Neural-network predictions for real and hypothetical materials (not calculations).

EuSbN in Cmcm by ML-r2SCAN+rVV10 → unscreened intraband plasma energy 3.34 eV
DyFe2Co9 in P4/mbm by ML-DFT-r2SCAN → unscreened intraband plasma energy 4.03 eV
CoRh4Pt in P4/mmm by ML-DFT-r2SCAN → unscreened intraband plasma energy 6.58 eV
Sc6NiBe2 in Cmm2 by ML-DFT-r2SCAN → unscreened intraband plasma energy 2.00 eV
Pt4CdTlB2 in I-42m by ML-DFT-r2SCAN → unscreened intraband plasma energy 3.53 eV
MgPd7Sn2F2 in I4/mmm by ML-DFT-r2SCAN → unscreened intraband plasma energy 3.89 eV
Ni3Mg3PtCuAl in P-6 by ML-DFT-r2SCAN → unscreened intraband plasma energy 5.04 eV
MgAu10O2 in Cm by ML-DFT-r2SCAN → unscreened intraband plasma energy 4.46 eV
La3Fe3Br2 in C2/m by ML-r2SCAN+rVV10 → unscreened intraband plasma energy 1.47 eV
Ba8Al12Zn16NiPt3 in P-1 by ML-DFT-r2SCAN → unscreened intraband plasma energy 2.86 eV
CoMnS3 in R-3 by ML-DFT-r2SCAN → unscreened intraband plasma energy 1.28 eV
Ti2NbGa in Cmcm by ML-DFT-r2SCAN → unscreened intraband plasma energy 3.18 eV
Ca3Sn2Ge2B2 in C222 by ML-DFT-r2SCAN → unscreened intraband plasma energy 3.64 eV
Au3BiSb in P-1 by ML-DFT-r2SCAN → unscreened intraband plasma energy 5.26 eV
MgY2Fe3 in P4/mmm by ML-DFT-r2SCAN → unscreened intraband plasma energy 3.40 eV
ScCo2Pd2 in Immm by ML-DFT-r2SCAN → unscreened intraband plasma energy 4.26 eV
Ca2Co4Ag3Al in P-4m2 by ML-DFT-r2SCAN → unscreened intraband plasma energy 3.78 eV
La4Y3Mg3Cu4 in P-1 by ML-DFT-r2SCAN → unscreened intraband plasma energy 2.21 eV
SrMgPdAs2 in P4/nmm by ML-DFT-r2SCAN → unscreened intraband plasma energy 3.67 eV
La4Hf3VCu4 in P-62m by ML-DFT-r2SCAN → unscreened intraband plasma energy 2.54 eV
La2Ni3ZnS4 in P-4m2 by ML-DFT-r2SCAN → unscreened intraband plasma energy 1.92 eV
VFe4Sn in F-43m by ML-DFT-r2SCAN → unscreened intraband plasma energy 2.51 eV
Ni2Nb9Se6 in P-62m by ML-DFT-r2SCAN → unscreened intraband plasma energy 1.36 eV
Sc4RuMg3 in P4/mmm by ML-DFT-r2SCAN → unscreened intraband plasma energy 3.45 eV
YMg2Nb in Cmcm by ML-DFT-r2SCAN → unscreened intraband plasma energy 3.08 eV
Zn6Si12Al in R-3 by ML-DFT-r2SCAN → unscreened intraband plasma energy 2.76 eV
GaB2 in Fm-3m by ML-DFT-r2SCAN → unscreened intraband plasma energy 9.36 eV
ScCd in Pm-3m by ML-DFT-r2SCAN → unscreened intraband plasma energy 4.49 eV
Mn2Ge in Fmmm by ML-DFT-r2SCAN → unscreened intraband plasma energy 3.00 eV
CaIr6Bi4 in P-6m2 by ML-DFT-r2SCAN → unscreened intraband plasma energy 2.86 eV
CaZr3Rh in P21/m by ML-DFT-r2SCAN → unscreened intraband plasma energy 2.46 eV
SrTaMnP2 in I-4m2 by ML-DFT-r2SCAN → unscreened intraband plasma energy 2.63 eV